Neural-network predictions for possibly hypothetical materials (not calculations):

According to ML-r2SCAN+rVV10 with HSE06 band edges, Er_Cd in rhombohedral ordered Cd0.5Zn0.5Te (R3m) (in the growth environment that most promotes this defect) (remark: further charges may be stable) has a formation energy (EF = Eg/2) of 1.18 eV.